Values estimated by a neural network (not calculations):

## Sc8Se3 (C2/m)
ML-r2SCAN results
elastic modulus c$_{12}$: 49 GPa